Values estimated by a neural network.

With ML-r2SCAN+rVV10 with HSE06 band edges, we obtain for ML Bi₂Se₃ in contact with IrTe₂ (remark: this method failed a lab check) an n-type barrier height of -0.40 eV.

Calculations on monolayer ZrSe2 on Rh(111) with ML-r2SCAN+rVV10 with HSE06 band edges (remark: this method failed a lab check) yield an n-type barrier height of 0.41 eV.

With ML-r2SCAN+rVV10 with HSE06 band edges, we obtain for monolayer antimonene on TiSe2 (remark: this method failed a lab check) an n-type barrier height of 1.59 eV.

With ML-r2SCAN+rVV10 with HSE06 band edges, we obtain for ML PtSe₂ in contact with Ni(110) (remark: this method failed a lab check) an n-type barrier height of 1.10 eV.

Calculations on ML ZrS₂ in contact with Sn(101) with ML-r2SCAN+rVV10 with HSE06 band edges (remark: this method failed a lab check) yield an n-type barrier height of 0.32 eV.

Calculations on monolayer GeSe on AuIn2(111) with ML-r2SCAN+rVV10 with HSE06 band edges (remark: this method failed a lab check) yield an n-type barrier height of 0.81 eV.

Calculations on ML GaS in contact with Ir(100) with ML-r2SCAN+rVV10 with HSE06 band edges (remark: this method failed a lab check) yield an n-type barrier height of 1.04 eV.

With ML-r2SCAN+rVV10 with HSE06 band edges, we obtain for ML GaS in contact with Rh(100) (remark: this method failed a lab check) an n-type barrier height of 1.05 eV.

With ML-r2SCAN+rVV10 with HSE06 band edges, we obtain for ML PtSe₂ in contact with NiSi₂(110) (remark: this method failed a lab check) an n-type barrier height of 0.82 eV.

With ML-r2SCAN+rVV10 with HSE06 band edges, we obtain for monolayer SnO on W(110) (remark: this method failed a lab check) an n-type barrier height of 1.75 eV.

With ML-r2SCAN+rVV10 with HSE06 band edges, we obtain for ML InSe in contact with RuAl(110) (remark: this method failed a lab check) an n-type barrier height of 0.84 eV.

Calculations on ML MoSi₂N₄ in contact with Cr(100) with ML-r2SCAN+rVV10 with HSE06 band edges (remark: this method failed a lab check) yield an n-type barrier height of -0.03 eV.

Calculations on ML BiOBr in contact with TiC(100) with ML-r2SCAN+rVV10 with HSE06 band edges (remark: this method failed a lab check) yield an n-type barrier height of -0.20 eV.

Calculations on ML MoSi₂N₄ in contact with TaN(100) with ML-r2SCAN+rVV10 with HSE06 band edges (remark: this method failed a lab check) yield an n-type barrier height of -0.15 eV.

With ML-r2SCAN+rVV10 with HSE06 band edges, we obtain for ML phosphorene in contact with Cu(111) (remark: this method failed a lab check) an n-type barrier height of 0.46 eV.

With ML-r2SCAN+rVV10 with HSE06 band edges, we obtain for ML ZrNCl in contact with TiN(100) (remark: this method failed a lab check) an n-type barrier height of -0.04 eV.

With ML-r2SCAN+rVV10 with HSE06 band edges, we obtain for ML PdS₂ in contact with RhTe₂ (remark: this method failed a lab check) an n-type barrier height of 0.96 eV.

Calculations on ML GaS in contact with NbC(100) with ML-r2SCAN+rVV10 with HSE06 band edges (remark: this method failed a lab check) yield an n-type barrier height of 0.29 eV.

With ML-r2SCAN+rVV10 with HSE06 band edges, we obtain for ML arsenene in contact with Pb(110) (remark: this method failed a lab check) an n-type barrier height of 0.57 eV.

With ML-r2SCAN+rVV10 with HSE06 band edges, we obtain for ML BiOCl in contact with WSi₂(110) (remark: this method failed a lab check) an n-type barrier height of -0.42 eV.

Calculations on monolayer MoS2 on TiS2 with ML-r2SCAN+rVV10 with HSE06 band edges (remark: this method failed a lab check) yield an n-type barrier height of 1.61 eV.

With ML-r2SCAN+rVV10 with HSE06 band edges, we obtain for ML MoTe₂ in contact with Au(100) (remark: this method failed a lab check) an n-type barrier height of 0.65 eV.

Calculations on ML BiOI in contact with Cr(110) with ML-r2SCAN+rVV10 with HSE06 band edges (remark: this method failed a lab check) yield an n-type barrier height of -0.63 eV.

With ML-r2SCAN+rVV10 with HSE06 band edges, we obtain for ML MoTe₂ in contact with Ga(010) (remark: this method failed a lab check) an n-type barrier height of 0.55 eV.

With ML-r2SCAN+rVV10 with HSE06 band edges, we obtain for ML α-In₂Se₃ (octahedral In down) in contact with Pd(111) (remark: this method failed a lab check) an n-type barrier height of -0.20 eV.

Calculations on ML ZrS₃ in contact with HfTe₂ with ML-r2SCAN+rVV10 with HSE06 band edges (remark: this method failed a lab check) yield an n-type barrier height of 0.27 eV.

Calculations on ML HfSe₂ in contact with NbS₂ with ML-r2SCAN+rVV10 with HSE06 band edges (remark: this method failed a lab check) yield an n-type barrier height of 1.19 eV.

Calculations on ML PtS₂ in contact with 1T-TaS₂ with ML-r2SCAN+rVV10 with HSE06 band edges (remark: this method failed a lab check) yield an n-type barrier height of 0.96 eV.

Calculations on ML WSe₂ in contact with Pt(110) with ML-r2SCAN+rVV10 with HSE06 band edges (remark: this method failed a lab check) yield an n-type barrier height of 1.02 eV.

With ML-r2SCAN+rVV10 with HSE06 band edges, we obtain for ML PbI₂ in contact with Pt(100) (remark: this method failed a lab check) an n-type barrier height of 0.93 eV.

Calculations on ML ZrSe₂ in contact with Fe(100) with ML-r2SCAN+rVV10 with HSE06 band edges (remark: this method failed a lab check) yield an n-type barrier height of 0.30 eV.

Calculations on ML PtTe₂ in contact with Mo(110) with ML-r2SCAN+rVV10 with HSE06 band edges (remark: this method failed a lab check) yield an n-type barrier height of 1.01 eV.